Surrogate-model predictions

1. Tb(0001) (P63/mmc) on a Zr3O(0001) (R-3c) substrate: ML-estimated r2SCAN+rVV10 work of separation 2.77 J/m²
2. TiSi2(010) (Cmcm) on a TaP(001) (I41md) substrate: ML-estimated r2SCAN+rVV10 work of separation 4.52 J/m²
3. Pm-3m CoAl(110) on Pnma MoO3(100): ML-estimated r2SCAN+rVV10 (remark: this method failed a lab check: work of separation) work of separation 1.6 J/m²
4. ScNi2(110) (Fd-3m) on a RuSi(110) (P213) substrate: ML-estimated r2SCAN+rVV10 (remark: this method failed a lab check: work of separation) work of separation 5.12 J/m²
5. Cu2SnTe3(101) (Imm2) on a SnSb2Te4(0001) (R-3m) substrate: ML-estimated r2SCAN+rVV10 (remark: this method failed a lab check: work of separation) work of separation 0.39 J/m²
6. P63/mmc C(0001) on Pm-3m LaCd(100): ML-estimated r2SCAN+rVV10 work of separation 1.14 J/m²
7. Ta2C(10-10) (P-3m1) on an Y3Ge4(001) (Cmcm) substrate: ML-estimated r2SCAN+rVV10 work of separation 3.44 J/m²
8. Ni3Se2(10-11) (R32) on a GaAs(100) (F-43m) substrate: ML-estimated r2SCAN+rVV10 (remark: this method failed a lab check: work of separation) work of separation 0.7 J/m²
9. CrB4(100) (Pnnm) on an AlGaAs2(001) (P-4m2) [zincblende (100)] substrate: ML-estimated r2SCAN+rVV10 (remark: this method failed a lab check: work of separation) work of separation 3.16 J/m²
10. BiAlO3(11-20) (R3c) on a Cu3TaS4(110) (P-43m) substrate: ML-estimated r2SCAN+rVV10 work of separation 1.17 J/m²
11. YbIn(100) (Pm-3m) on a ZrSi2(001) (Cmcm) substrate: ML-estimated r2SCAN+rVV10 work of separation 2.05 J/m²
12. Y(0001) on BaO-ended cubic perovskite-structured BaZrO3(001): ML-estimated r2SCAN+rVV10 (remark: this method failed a lab check: a work of adhesion's change between two substrates) work of separation 1.3 J/m²
13. P21/m Ir4Si5(100) on Cmcm CaPtO3(010): ML-estimated r2SCAN+rVV10 (remark: this method failed a lab check: work of separation) work of separation 1.42 J/m²
14. Im-3m Na(110) on Pm-3m KMgF3(110): ML-estimated r2SCAN+rVV10 (remark: this method failed a lab check: work of separation) work of separation 0.43 J/m²
15. Cmcm Pd3Te2(010) on I-4 Cu2ZnSnSe4(100): ML-estimated r2SCAN+rVV10 (remark: this method failed a lab check: work of separation) work of separation 1.04 J/m²
16. Rh(111) on ZrSi(210) (FeB structure): ML-estimated r2SCAN+rVV10 (remark: this method has passed no lab check, and failed one on pairs that react) work of separation 4.38 J/m²
17. TaAs2(20-1) (C2/m) on an AlGaAs2(100) (P-4m2) [zincblende (110)] substrate: ML-estimated r2SCAN+rVV10 (remark: this method failed a lab check: work of separation) work of separation 1.06 J/m²
18. CaF2(110) (Fm-3m) on a Ca3SiO(001) (Pnma) substrate: ML-estimated r2SCAN+rVV10 work of separation 1.26 J/m²
19. Fd-3m LaRu2(110) on Fm-3m CaF2(110): ML-estimated r2SCAN+rVV10 (remark: this method failed a lab check: work of separation) work of separation 1.04 J/m²
20. Fm-3m HfO2(110) on Cmc21 Sr2Nb2O7(010): ML-estimated r2SCAN+rVV10 work of separation 1.17 J/m²
21. P-4m2 InGaP2(001) [zincblende (100)] on I-42m Cu2HgGeS4(001): ML-estimated r2SCAN+rVV10 work of separation 1.25 J/m²
22. Nb5Te4(110) (I4/m) on a Ni3Si(100) (Pm-3m) substrate: ML-estimated r2SCAN+rVV10 work of separation 2.5 J/m²
23. P21/c Pt5Se4(001) on R-3c LaAlO3(11-20): ML-estimated r2SCAN+rVV10 (remark: this method failed a lab check: work of separation) work of separation 0.76 J/m²
24. P63mc BeO(10-10) on Fm-3m BaSe(100): ML-estimated r2SCAN+rVV10 work of separation 0.46 J/m²
25. ZrO2(100) (P42/nmc) on an AlSb(110) (F-43m) substrate: ML-estimated r2SCAN+rVV10 work of separation 1.23 J/m²
26. Pm-3n V3Ge(100) on Fm-3m ScS(100): ML-estimated r2SCAN+rVV10 work of separation 1.77 J/m²
27. LaMg2(111) (Fd-3m) on a HgIn(10-14) (R-3m) substrate: ML-estimated r2SCAN+rVV10 work of separation 2.24 J/m²
28. ZrS2(0001) (P-3m1) on a Rb2ZnCl4(001) (Pnma) substrate: ML-estimated r2SCAN+rVV10 work of separation 0.21 J/m²
29. Zr(10-11) (P63/mmc) on a CdCl2(0001) (R-3m) substrate: ML-estimated r2SCAN+rVV10 (remark: this method failed a lab check: work of separation) work of separation 2.01 J/m²
30. NbSi2(0001) (P6222) on a Pd3S(001) (Cmcm) substrate: ML-estimated r2SCAN+rVV10 work of separation 3.19 J/m²
31. KNbO3(100) (Amm2) on a CaF2(110) (Fm-3m) substrate: ML-estimated r2SCAN+rVV10 work of separation 0.69 J/m²
32. Nb2C(011) (Pnma) on a Sb2S3(100) (Pnma) substrate: ML-estimated r2SCAN+rVV10 (remark: this method failed a lab check: work of separation) work of separation 2.3 J/m²